# Output of a DFT surrogate

When the P(As) defect in B2AsP in Cm, no. 8 is calculated with ML-hybrid DFT (HSE06) (remark: further charges may be stable), the transition level above valence band (+1/0) is 0.01 eV.
When the P(Si) defect in AgCuHgSiS4 in I-4, no. 82 is calculated with ML-r2SCAN with HSE06 band edges (remark: further charges may be stable), the transition level above valence band (+1/0) is 1.42 eV.
We ran ML-hybrid DFT (HSE06) on the H(i) defect in In2Te3 (indium sesquitelluride) in Pbcn, no. 60 (remark: further charges may be stable) and found that its transition level above valence band (+1/0) is 0.96 eV.
When the Ca(i) defect in perovskite calcium tantalum oxynitride is calculated with ML-r2SCAN with HSE06 band edges (remark: further charges may be stable), the transition level above valence band (+1/0) is 2.41 eV.
When the Sn(Ba) defect in BaSnO3 (barium metastannate) in R-3c, no. 167 is calculated with ML-DD-RSH-CAM (remark: further charges may be stable), the transition level above valence band (+1/0) is 2.67 eV.
When the Vac(S) defect in Er2Te4SO14 in P-1, no. 2 is calculated with ML-r2SCAN with HSE06 band edges (remark: further charges may be stable; 4f levels left out), the transition level above valence band (+1/0) is 1.70 eV.
When the Zn(O) defect in orthorhombic silver aluminium oxide is calculated with ML-hybrid DFT (HSE06) (remark: further charges may be stable), the transition level above valence band (+1/0) is 1.79 eV.
We ran ML-DD-RSH-CAM on the H(i) defect in SnSe2 (stannic selenide) in I-42d, no. 122 (remark: further charges may be stable) and found that its transition level above valence band (+1/0) is 1.82 eV.